Values estimated by a neural network for real and hypothetical materials (not calculations)

We ran ML-r2SCAN+rVV10 on Ti(0001) on Li2O(110) (antifluorite structure) (remark: this method failed a lab check) and found that its work of adhesion (capped at twice the metal surface energy) is 2.04 J/m2.
We ran ML-r2SCAN+rVV10 on CuPd (110)/K-terminated KMgF3 (001) (cubic perovskite structure) (remark: this method failed a lab check) and found that its work of adhesion (capped at twice the metal surface energy) is 0.406 J/m2.
When Y (0001)/ReO3 (110) (rhenium trioxide structure) is calculated with ML-r2SCAN+rVV10 (remark: this method failed a lab check), the work of adhesion (capped at twice the metal surface energy) is 2.25 J/m2.
When CuAu (101)/ZnAl2O4 (001) (spinel structure) is calculated with ML-r2SCAN+rVV10 (remark: this method failed a lab check), the work of adhesion (capped at twice the metal surface energy) is 0.83 J/m2.
When V (110)/AlF3 (10−10) (rhombohedral trifluoride structure) is calculated with ML-r2SCAN+rVV10 (remark: this method failed a lab check), the work of adhesion (capped at twice the metal surface energy) is 0.98 J/m2.
We ran ML-r2SCAN+rVV10 on Na(110) on Si2N2O(110) (sinoite structure) (remark: this method failed a lab check) and found that its work of adhesion (capped at twice the metal surface energy) is 0.54 J/m2.
We ran ML-r2SCAN+rVV10 on Y (0001)/YPO4 (100) (zircon structure) (remark: this method failed a lab check) and found that its work of adhesion (capped at twice the metal surface energy) is 1.27 J/m2.
We ran ML-r2SCAN+rVV10 on Cr (110)/MoSi-terminated Mo5Si3 (110) (W5Si3 structure) (remark: this method failed a lab check) and found that its work of adhesion (capped at twice the metal surface energy) is 4.51 J/m2.
We ran ML-r2SCAN+rVV10 on Fe (110)/MoB2 (10−14) (rhombohedral MoB2 structure) (remark: this method failed a lab check) and found that its work of adhesion (capped at twice the metal surface energy) is 4.28 J/m2.
We ran ML-r2SCAN+rVV10 on Ir(111) on NbN(001) (rock salt structure) (remark: this method failed a lab check) and found that its work of adhesion (capped at twice the metal surface energy) is 3.59 J/m2.
We ran ML-r2SCAN+rVV10 on Pb(111) on W2B(101) (CuAl2 structure) (remark: this method failed a lab check) and found that its work of adhesion (capped at twice the metal surface energy) is 0.93 J/m2.
We ran ML-r2SCAN+rVV10 on Sn (100)/Pd2Si (0001) (Fe2P structure) (remark: this method failed a lab check) and found that its work of adhesion (capped at twice the metal surface energy) is 1.18 J/m2.
We ran ML-r2SCAN+rVV10 on CuAu (101)/MoSi2 (110) (molybdenum disilicide structure) (remark: this method failed a lab check) and found that its work of adhesion (capped at twice the metal surface energy) is 2.72 J/m2.
We ran ML-r2SCAN+rVV10 on Pb (001)/Sr-terminated SrVO3 (001) (cubic perovskite structure) (remark: this method failed a lab check) and found that its work of adhesion (capped at twice the metal surface energy) is 0.60 J/m2.
We ran ML-r2SCAN+rVV10 on Pd(111) on Ti2N(111) (anti-rutile structure) (remark: this method failed a lab check) and found that its work of adhesion (capped at twice the metal surface energy) is 3.88 J/m2.
We ran ML-r2SCAN+rVV10 on Au(111) on BeO(10−10) (wurtzite structure) (remark: this method failed a lab check) and found that its work of adhesion (capped at twice the metal surface energy) is 0.58 J/m2.
We ran ML-r2SCAN+rVV10 on Pt (111)/Al-terminated Ti3AlC2 (0001) (312 MAX structure) (remark: this method failed a lab check) and found that its work of adhesion (capped at twice the metal surface energy) is 4.34 J/m2.
When Rh (001)/V2C (110) (ζ-Fe2N structure) is calculated with ML-r2SCAN+rVV10 (remark: this method failed a lab check), the work of adhesion (capped at twice the metal surface energy) is 5.3 J/m2.
We ran ML-r2SCAN+rVV10 on Ni (111)/SnO (001) (litharge structure) (remark: this method failed a lab check) and found that its work of adhesion (capped at twice the metal surface energy) is 1.63 J/m2.
We ran ML-r2SCAN+rVV10 on Cr (110)/CoSi (110) (FeSi structure) (remark: this method failed a lab check) and found that its work of adhesion (capped at twice the metal surface energy) is 4.03 J/m2.
We ran ML-r2SCAN+rVV10 on NiAl (110)/Si2N2O (110) (sinoite structure) (remark: this method failed a lab check) and found that its work of adhesion (capped at twice the metal surface energy) is 1.70 J/m2.
When Mo (110)/Ta-terminated Ta2N (10−11) (ε-Fe2N structure) is calculated with ML-r2SCAN+rVV10 (remark: this method failed a lab check), the work of adhesion (capped at twice the metal surface energy) is 4.97 J/m2.
We ran ML-r2SCAN+rVV10 on V(110) on SnO2(110) (rutile structure) (remark: this method failed a lab check) and found that its work of adhesion (capped at twice the metal surface energy) is 3.64 J/m2.
We ran ML-r2SCAN+rVV10 on Cr(110) on MoN(10−10) (δ-MoN structure) (remark: this method failed a lab check) and found that its work of adhesion (capped at twice the metal surface energy) is 3.72 J/m2.